Machine-learning estimates, not calculations

[ML-estimated HSE06] beta-Ga2O3 (C2/m), C on Ga's site next to Se on O's site: binding energy of the complex (C_Ga• + Se_O•• -> (C_Ga–Se_O)•••, positive means attraction) = 0.89 eV
[ML-predicted HSE06] alpha-stannous oxide (P4/nmm), defect pair of K incorporated on the Sn sublattice and S incorporated on the O sublattice (K_Sn–S_O): binding energy of the complex (Fermi energy at the conduction band edge, positive means attraction) = -0.06 eV
[surrogate HSE06] beta-silicon nitride, defect pair of Ga incorporated on the Si sublattice and Li incorporated on the Si sublattice (Ga_Si–Li_Si): binding energy of the complex (Ga_Si′ + Li_Si× -> (Ga_Si–Li_Si)′, positive means attraction) = 0.33 eV
[ML-predicted HSE06] silicon, defect pair of F at a substitutional site and a vacancy (F_Si–v_Si): binding energy of the complex (neutral pair from neutral constituents, positive means attraction) = 3.34 eV
[ML-estimated HSE06] 3C-SiC (F-43m), Cl on C's site next to interstitial H: binding energy of the complex (Fermi energy at the valence band edge, positive means attraction) = -0.98 eV
[estimated HSE06] alpha-quartz SiO2 (P3221), F on O's site next to interstitial O: binding energy of the complex (F_O• + Oᵢ′ -> (F_O–Oᵢ)×, positive means attraction) = 3.35 eV
[estimated HSE06] corundum (aluminum oxide), defect pair of Li incorporated on the Al sublattice and interstitial O (Li_Al–Oᵢ): binding energy of the complex (Fermi energy at mid-gap, positive means attraction) = 0.63 eV
[estimated HSE06] hexagonal boron nitride, defect pair of K incorporated on the B sublattice and a N-on-B antisite (K_B–N_B): binding energy of the complex (neutral pair from neutral constituents, positive means attraction) = 3.3 eV
[ML-predicted HSE06] hafnia (Pca2₁), defect pair of Nb incorporated on the Hf sublattice and Nb incorporated on the Hf sublattice (Nb_Hf–Nb_Hf): binding energy of the complex (Nb_Hf× + Nb_Hf• -> (Nb_Hf–Nb_Hf)•, positive means attraction) = 0.18 eV
[surrogate HSE06] gallium(III) arsenide, defect pair of N incorporated on the As sublattice and Nb incorporated on the Ga sublattice (N_As–Nb_Ga): binding energy of the complex (N_As× + Nb_Ga× -> (N_As–Nb_Ga)×, positive means attraction) = 0.5 eV
[surrogate HSE06] rhombohedral LAO (R-3c), defect pair of Cu incorporated on the La sublattice and Ni at an interstitial site (Cu_La–Niᵢ): binding energy of the complex (Cu_La× + Niᵢ•••• -> (Cu_La–Niᵢ)••••, positive means attraction) = 2.29 eV
[ML-predicted HSE06] 2H-tungsten diselenide (P6₃/mmc), defect pair of a Se vacancy defect and K at an interstitial site (v_Se–Kᵢ): binding energy of the complex (Fermi energy at mid-gap, positive means attraction) = 0.42 eV
[estimated HSE06] magnesia, defect pair of Ga incorporated on the Mg sublattice and Re incorporated on the Mg sublattice (Ga_Mg–Re_Mg): binding energy of the complex (neutral pair from neutral constituents, positive means attraction) = 0.85 eV
[surrogate HSE06] cubic diamond (carbon), defect pair of As at a substitutional site and Zn at a substitutional site (As_C–Zn_C): binding energy of the complex (As_C• + Zn_C′′ -> (As_C–Zn_C)′, positive means attraction) = 1.85 eV
[ML-HSE06] germanium, defect pair of S at a substitutional site and O at an interstitial site (S_Ge–Oᵢ): binding energy of the complex (neutral pair from neutral constituents, positive means attraction) = 0.62 eV
[ML-estimated HSE06] zinc-blende GaSb (F-43m), P on Ga's site next to interstitial Fe: binding energy of the complex (Fermi energy at mid-gap, positive means attraction) = 0.24 eV
[estimated HSE06] monoclinic zirconium dioxide (P2₁/c), defect pair of Mg incorporated on the Zr sublattice and Co at an interstitial site (Mg_Zr–Coᵢ): binding energy of the complex (Mg_Zr′′ + Coᵢ• -> (Mg_Zr–Coᵢ)′, positive means attraction) = 1.01 eV
[ML-HSE06] zinc(II) oxide, defect pair of Al incorporated on the Zn sublattice and Fe incorporated on the Zn sublattice (Al_Zn–Fe_Zn): binding energy of the complex (Fermi energy at the conduction band edge, positive means attraction) = 0.04 eV
[estimated HSE06] ceria (cerium dioxide), defect pair of Ga incorporated on the Ce sublattice and Ni incorporated on the Ce sublattice (Ga_Ce–Ni_Ce): binding energy of the complex (Fermi energy at mid-gap, positive means attraction) = 0.2 eV
[ML-estimated HSE06] rutile germania, defect pair of B incorporated on the Ge sublattice and Mg incorporated on the Ge sublattice (B_Ge–Mg_Ge): binding energy of the complex (B_Ge× + Mg_Ge• -> (B_Ge–Mg_Ge)•, positive means attraction) = 1.3 eV
[ML-estimated HSE06] HfSiO4 (I41/amd), Al on Si's site next to C on O's site: binding energy of the complex (Al_Si′ + C_O•• -> (Al_Si–C_O)•, positive means attraction) = 1.35 eV
[estimated HSE06] gallium(III) nitride, defect pair of a Ga vacancy defect and Li at an interstitial site (v_Ga–Liᵢ): binding energy of the complex (neutral pair from neutral constituents, positive means attraction) = 3.62 eV
[surrogate HSE06] cadmium telluride, defect pair of In incorporated on the Cd sublattice and K at an interstitial site (In_Cd–Kᵢ): binding energy of the complex (In_Cd• + Kᵢ• -> (In_Cd–Kᵢ)••, positive means attraction) = -0.27 eV
[ML-predicted HSE06] bixbyite indium(III) oxide (Ia-3), defect pair of Be incorporated on the In sublattice and Si incorporated on the In sublattice (Be_In–Si_In): binding energy of the complex (neutral pair from neutral constituents, positive means attraction) = 2.1 eV